Estimates for ideal, clean interfaces

Ti5Si3 (10−10) covered by Re (0001)
functional: ML-predicted r²SCAN+rVV10
remark: this method has passed no lab check, and failed one on pairs that react
W_sep: 5.03 J m⁻²

cubic Ge (100) grown on rhombohedral InSe (0001)
functional: ML-predicted r²SCAN+rVV10
W_sep: 0.36 J m⁻²

orthorhombic Cu3Sn (021) grown on orthorhombic GeS (100)
functional: ML-predicted r²SCAN+rVV10
remark: this method failed a lab check: work of separation
W_sep: 0.77 J m⁻²

P-6m2 MoP(10-11) on Fm-3m Co(111)
functional: ML-predicted r²SCAN+rVV10
W_sep: 4.04 J m⁻²

tetragonal NbPd3 (101) grown on cubic Nb (100)
functional: ML-predicted r²SCAN+rVV10
W_sep: 4.67 J m⁻²

hexagonal Zr5Al3C (0001) grown on cubic Ag (100)
functional: ML-predicted r²SCAN+rVV10
W_sep: 2.55 J m⁻²

BeAl2O4 (101) covered by Cr (110)
functional: ML-predicted r²SCAN+rVV10
remark: this method failed a lab check: a work of adhesion's change between two substrates
W_sep: 1.57 J m⁻²

orthorhombic Zn2PN3 (100) grown on rhombohedral Fe2O3 (01-12)
functional: ML-predicted r²SCAN+rVV10
W_sep: 2.42 J m⁻²